Surrogate-model predictions

Calculations on the first-neighbour pair formed by Ge occupying one In site and the Cu_i defect in bixbyite In2O3 with surrogate HSE06 yield a binding energy (positive if they attract) (between neutral defects) of -0.02 eV.

With ML-estimated HSE06, we obtain for the nearest-neighbour pair of an extra H atom between lattice sites and B substituting for Ga in β-Ga2O3 a binding energy (positive if they attract) (Fermi level at the conduction band's bottom) of 0.57 eV.

With ML-predicted HSE06, we obtain for the As_Hf-Li_i complex in monoclinic HfO2 [P21/c] a binding energy in the neutral charge state of 3.12 eV.

With estimated HSE06, we obtain for P at a site normally held by Si paired with Be occupying one C site at nearest-neighbour distance in 4H-SiC a neutral binding energy of 3.86 eV.